# Learned estimates of DFT results (not simulated directly)

ML-DFT-r2SCAN gives orthorhombic GaNbGe (Cmcm, no. 63) a phonon-limited resistivity at 300 K of 26.8 μΩ cm.
ML-r²SCAN+rVV10 gives hexagonal AlB2(0001) on rhombohedral Ti5Al2C3(0001) (remark: this method failed a lab check) a work of separation of 5.95 J/m².
ML-DFT-r2SCAN gives a (111)-oriented surface of orthorhombic Mg2Fr2Si2O7 (Amm2, no. 38) a surface energy of 0.73 J/m2.
ML-r²SCAN+rVV10 gives monolayer BiOCl on a ZrTe2 electrode a unrelaxed work of separation of 0.21 J/m².
ML-r²SCAN+rVV10 with HSE06 band edges predicts that monolayer WSi2N4 on a Zr(0001) electrode (remark: this method failed a lab check) has an electron barrier of 0.41 eV.
ML-DFT-r2SCAN predicts that a-SiO2-Al2O3-La2O3 (molar ratio 75:15.6:9.4) (remark: a learned potential made the glass) has a formation energy of -3.09 eV/atom.
ML-DFT-r2SCAN predicts that the Co–La antisite pair in cubic Co2La (Fd-3m, no. 227) (charge: 0) has an energy to exchange two nearby atoms of 2.20 eV.
ML-DFT-r2SCAN gives the interface between NbSn2 and AlGaN2(10-10) an interface energy of 1.63 J/m².
ML-DFT-r2SCAN gives a (10-1)-oriented surface of monoclinic Pt2PdTa (P2_1/m, no. 11) a work function of 4.83 eV.
ML-DFT-HSE06 gives amorphous As27Sb7S38Se28 (remark: a learned potential made the glass) a predicted gap without tail states of 2.30 eV.
ML-r²SCAN+rVV10 gives monoclinic PuCu2K2Te4 (C2/m, no. 12) a shear modulus of 14.9 GPa.
ML-r²SCAN with HSE06's shift gives amorphous HfO2-doped SiO2 (15 mol% HfO2) (remark: a learned potential made the glass; this method failed a lab check) a predicted Tauc gap of 6.54 eV.
ML-HSE06 + SOC gives an AlSb/GaAs1−xSbx (x = 0.875) heterostructure on GaP(001) (remark: this method failed a lab check) a hole barrier from the first layer into the second of -0.37 eV.
ML-DFT-HSE06 gives rhombohedral Au12O15N2 (R32, no. 155) a formation energy of 0.03 eV/atom.
ML-r²SCAN+rVV10 with HSE06 band edges gives an InSe(0001) (P-6m2)/hexagonal InGaO3(11-20) heterostructure a valence offset (film less substrate) of 1.05 eV.
ML-DFT-HSE06 predicts that monoclinic Ga2Ce6C3Cl3 (P2/m, no. 10) has a predicted band gap of 0.00 eV.